Machine-learning estimates, not calculations

According to ML-estimated HSE06, S occupying one O site adjacent to a single N interstitial in θ-Al2O3 has a binding energy in the neutral charge state of 0.19 eV. At the ML-estimated HSE06 level, the 1NN complex of the Ga-on-C substitution with one Sb atom in place of a host Si atom in beta-SiC shows a binding energy of the 0 complex of 0.65 eV. At the ML-estimated HSE06 level, La occupying one Hf site as a nearest neighbour of the In_Hf substitutional defect in monoclinic HfO2 (P21/c) shows a fixed-charge binding energy for In_Hf(0) + La_Hf(0) → In_Hf–La_Hf(0) of 1.25 eV.